Estimates from a network trained on simulations for known or invented materials:

Calculations on Pnma Co2Si(100) on I-42d AgAlTe2(101) with ML-r²SCAN+rVV10 with HSE06 band edges (remark: this method failed a lab check) yield a Schottky barrier Φ<sub>n</sub> of 1.25 eV.

Calculations on a P6/mmm TaB<sub>2</sub>(0001)/P6<sub>3</sub>/m LaBr<sub>3</sub>(10-11) stack with ML-r²SCAN+rVV10 with HSE06 band edges (remark: this method failed a lab check) yield a Schottky barrier Φ<sub>n</sub> of 1.35 eV.

With ML-r²SCAN+rVV10 with HSE06 band edges, we obtain for a Fddd TiGe<sub>2</sub>(010)/C2/c Ba<sub>2</sub>ZnO<sub>3</sub>(010) stack (remark: this method failed a lab check) a Schottky barrier Φ<sub>n</sub> of 3.37 eV.

With ML-r²SCAN+rVV10 with HSE06 band edges, we obtain for a P6<sub>3</sub>/mmc Ti(10-10)/P4<sub>2</sub>/nmc ZrO<sub>2</sub>(101) stack (remark: this method failed a lab check) a Schottky barrier Φ<sub>n</sub> of 1.13 eV.

Calculations on an Im-3m Cr(110)/F-43m SiC(110) stack with ML-r²SCAN+rVV10 with HSE06 band edges (remark: this method failed a lab check) yield a Schottky barrier Φ<sub>n</sub> of 0.45 eV.

Calculations on an Im-3m W(110)/Pmn2<sub>1</sub> Cu<sub>2</sub>ZnSiS<sub>4</sub>(110) stack with ML-r²SCAN+rVV10 with HSE06 band edges (remark: this method failed a lab check) yield a Schottky barrier Φ<sub>n</sub> of 1.46 eV.

With ML-r²SCAN+rVV10 with HSE06 band edges, we obtain for a Cmcm TiSi<sub>2</sub>(010)/F-43m ScNiSb(110) stack (remark: this method failed a lab check) a Schottky barrier Φ<sub>n</sub> of 0.22 eV.

Calculations on a P6<sub>3</sub>/mmc WB<sub>2</sub>(0001)/P4<sub>2</sub>/mnm SnO<sub>2</sub>(100) stack with ML-r²SCAN+rVV10 with HSE06 band edges (remark: this method failed a lab check) yield a Schottky barrier Φ<sub>n</sub> of -0.42 eV.

With ML-r²SCAN+rVV10 with HSE06 band edges, we obtain for Fd-3m LaRu2(111) on Fd-3m MgRh2O4(100) (remark: this method failed a lab check) a Schottky barrier Φ<sub>n</sub> of 1.64 eV.

With ML-r²SCAN+rVV10 with HSE06 band edges, we obtain for a Fd-3m ZrW<sub>2</sub>(110)/Fm-3m BaS(100) stack, lattice match 2 (remark: this method failed a lab check) a Schottky barrier Φ<sub>n</sub> of 0.22 eV.

Calculations on a Pm-3m NdCd(110)/Fm-3m LiBr(100) stack with ML-r²SCAN+rVV10 with HSE06 band edges (remark: this method failed a lab check; 4f levels left out) yield a Schottky barrier Φ<sub>n</sub> of 1.94 eV.

With ML-r²SCAN+rVV10 with HSE06 band edges, we obtain for an I4/mmm In(110)/F-43m CdS(100) stack (remark: this method failed a lab check) a Schottky barrier Φ<sub>n</sub> of 0.32 eV.

Calculations on a P-6m2 WC(10-10)/I-42d CuAlTe<sub>2</sub>(110) stack with ML-r²SCAN+rVV10 with HSE06 band edges (remark: this method failed a lab check) yield a Schottky barrier Φ<sub>n</sub> of 1.19 eV.

Calculations on a Fm-3m Al(100)/Pbam PbZrO<sub>3</sub>(001) stack with ML-r²SCAN+rVV10 with HSE06 band edges (remark: this method failed a lab check) yield a Schottky barrier Φ<sub>n</sub> of 0.28 eV.

With ML-r²SCAN+rVV10 with HSE06 band edges, we obtain for a P6/mmm ThIr<sub>5</sub>(0001)/Pmc2<sub>1</sub> AlGaN<sub>2</sub>(010) [wurtzite (10-10)] stack, lattice match 4 (remark: this method failed a lab check) a Schottky barrier Φ<sub>n</sub> of 2.32 eV.

Calculations on a Fm-3m PrH<sub>2</sub>(110)/I4/mmm SrO<sub>2</sub>(001) stack with ML-r²SCAN+rVV10 with HSE06 band edges (remark: this method failed a lab check; 4f levels left out) yield a Schottky barrier Φ<sub>n</sub> of 2.00 eV.